Surrogate-model predictions

Crystal	Method	Remark	Interfacial work of separation [J/m²]
face-centered cubic gold(100) on cubic Ba$_{3}$SnO(100)	estimated r2SCAN+rVV10	-	2
rhombohedral antimony(0001) on cubic carbon(111)	estimated r2SCAN+rVV10	this method failed a lab check: work of separation	2.2
hexagonal scandium diboride (10-11) on rhombohedral rubidium iodate (11-20)	estimated r2SCAN+rVV10	this method failed a lab check: work of separation	3.6
α-Al(111) on fcc copper(111)	estimated r2SCAN+rVV10	-	3
anti-K2NiF4-type Ca$_{4}$Bi$_{2}$O(001) on CaFe2O4-type strontium yttrium oxide (001)	estimated r2SCAN+rVV10	-	0.9
I4/mcm Hf2Ge(112) on Pm-3m Sc3InN(111)	estimated r2SCAN+rVV10	-	3.1
face-centered cubic lead(100) on orthorhombic Ba$_{2}$ZnBi$_{2}$(010)	estimated r2SCAN+rVV10	this method failed a lab check: work of separation	0.7
P-3m1 TiSe2(0001) on Pm-3m NbO(100)	estimated r2SCAN+rVV10	-	1.9
WC-type zirconium monotelluride (10-11) on tetragonal pentaniobium trisilicide (101)	estimated r2SCAN+rVV10	-	3.4
B1 sodium iodide (100) on cubic Li$_{2}$AgSb(100)	estimated r2SCAN+rVV10	-	0.6
hexagonal Nb$_{2}$AlC(0001) on cubic silicon(110)	estimated r2SCAN+rVV10	this method failed a lab check: work of separation	4.3
cubic cobalt monosilicide (110) on tetragonal Nb$_{5}$Te$_{4}$(110)	estimated r2SCAN+rVV10	-	1.1
cubic niobium carbide (100) on tetragonal silver gallium sulfide (110)	estimated r2SCAN+rVV10	this method failed a lab check: work of separation	0.9
face-centered cubic platinum(111) on L-Mg$_{2}$NF(100)	estimated r2SCAN+rVV10	this method failed a lab check: work of separation	2.1
I-4 Zr3Te(110) on C2/m Nb6C5(110)	estimated r2SCAN+rVV10	-	4.9
tetragonal dimolybdenum nitride (001) on tetragonal Ta$_{2}$Se(001)	estimated r2SCAN+rVV10	-	1.1
Pm-3m Ni3Si(111) on R3m MoS2(0001)	estimated r2SCAN+rVV10	this method failed a lab check: work of separation	1.1
monoclinic gallium(III) selenide (010) on cubic lanthanum hafnate (110)	estimated r2SCAN+rVV10	-	0.8
B2 SmRh(111) on NaCl-type gadolinium antimonide (100)	estimated r2SCAN+rVV10	-	2.1
cubic Mo$_{3}$Ga(110) on cubic SiGe(110)	estimated r2SCAN+rVV10	this method failed a lab check: work of separation	3.9
cubic CoGa(111) on cubic iridium(111)	estimated r2SCAN+rVV10	-	4.6
tetragonal V$_{8}$N(100) on rhombohedral PdCoO$_{2}$(01-12)	estimated r2SCAN+rVV10	-	4.4
tetragonal MnIr(112) on orthorhombic Ir$_{2}$Si(010)	estimated r2SCAN+rVV10	-	4.4
ruthenium dioxide (101) covered by gallium(010)	estimated r2SCAN+rVV10	this method has passed no lab check, and failed one on pairs that react	2.4